Estimates for ideal, clean interfaces

## HoHg(100) (Pm-3m) on a Be(0001) (P6_3/mmc) substrate
ML-estimated r2SCAN+rVV10 results
ideal work of separation: 2.72 J/m²

## I4/mcm TiSb2(101) on Ibam SiS2(010)
ML-estimated r2SCAN+rVV10 results
remark: this method failed a lab check: work of separation
ideal work of separation: 0.32 J/m²

## I4/m Zr5Te4(110) on I41/amd YSi2(001)
ML-estimated r2SCAN+rVV10 results
ideal work of separation: 1.12 J/m²

## Ca4P2O(001) (I4/mmm) on a Cu2ZnSiS4(110) (Pmn2_1) substrate
ML-estimated r2SCAN+rVV10 results
ideal work of separation: 0.79 J/m²

## Pm-3m RuAl(110) on I-42d CuInS2(101)
ML-estimated r2SCAN+rVV10 results
remark: this method failed a lab check: work of separation
ideal work of separation: 1.95 J/m²

## TmAu(111) (Pm-3m) on a SrMg2As2(10-11) (P-3m1) substrate
ML-estimated r2SCAN+rVV10 results
remark: this method failed a lab check: work of separation
ideal work of separation: 1.42 J/m²

## CuZn(110) bonded to B-terminated aluminium diboride-structured ZrB2(0001)
ML-estimated r2SCAN+rVV10 results
remark: this method has passed no lab check, and failed one on pairs that react
ideal work of separation: 3.66 J/m²

## Ca(111) bonded to anti-rutile-structured Ti2N(111)
ML-estimated r2SCAN+rVV10 results
remark: this method has passed no lab check, and failed one on pairs that react
ideal work of separation: 1.66 J/m²

## CuPd(110) bonded to zircon-structured ScPO4(100)
ML-estimated r2SCAN+rVV10 results
remark: this method failed a lab check: a work of adhesion's change between two substrates
ideal work of separation: 0.77 J/m²

## P63/mmc CaIn2P2(0001) on Pbcn Rh2O3(001)
ML-estimated r2SCAN+rVV10 results
ideal work of separation: 2.44 J/m²

## LuPd(110) (Pm-3m) on a FePt(100) (P4/mmm) substrate
ML-estimated r2SCAN+rVV10 results
ideal work of separation: 3.61 J/m²

## MoSi2(101) (I4/mmm) on a SrTl(100) (Pm-3m) substrate
ML-estimated r2SCAN+rVV10 results
ideal work of separation: 2.23 J/m²

## TiRu(110) (Pm-3m) on a Cs2ZrCl6(110) (Fm-3m) substrate
ML-estimated r2SCAN+rVV10 results
remark: this method failed a lab check: work of separation
ideal work of separation: 0.48 J/m²

## ErSb(100) (Fm-3m) on a RuAl(100) (Pm-3m) substrate
ML-estimated r2SCAN+rVV10 results
ideal work of separation: 3.9 J/m²

## Cmce P(010) on I4/mmm Ba2PbO4(001)
ML-estimated r2SCAN+rVV10 results
ideal work of separation: 0.6 J/m²

## Y(0001) on HfSiO4(101) (zircon structure)
ML-estimated r2SCAN+rVV10 results
remark: this method failed a lab check: a work of adhesion's change between two substrates
ideal work of separation: 1.98 J/m²

## Ta4AlC3(0001) (P6_3/mmc) on a TaO2(110) (P4_2/mnm) substrate
ML-estimated r2SCAN+rVV10 results
ideal work of separation: 2.89 J/m²

## GdTaO4(010) (P2/c) on a Ga2O3(100) (C2/m) substrate
ML-estimated r2SCAN+rVV10 results
ideal work of separation: 0.59 J/m²

## Y3Ge4(001) (Cmcm) on a Co(111) (Fm-3m) substrate
ML-estimated r2SCAN+rVV10 results
ideal work of separation: 2.84 J/m²

## Pm-3m LaSn3(110) on P4/mcc TaTe4(100)
ML-estimated r2SCAN+rVV10 results
ideal work of separation: 0.91 J/m²

## I4/mmm La2BiO2(103) on Fddd TiSi2(001)
ML-estimated r2SCAN+rVV10 results
ideal work of separation: 1.6 J/m²

## CuAu3(111) (Pm-3m) on a ScPt3(111) (Pm-3m) substrate
ML-estimated r2SCAN+rVV10 results
ideal work of separation: 3.4 J/m²

## MgCu2(111) (Fd-3m) on a SiO2(101) (P4_12_12) substrate
ML-estimated r2SCAN+rVV10 results
remark: this method failed a lab check: work of separation
ideal work of separation: 2.85 J/m²

## BaMoO3(100) (Pm-3m) on a GaAs(100) (F-43m) substrate
ML-estimated r2SCAN+rVV10 results
remark: this method failed a lab check: work of separation
ideal work of separation: 1.63 J/m²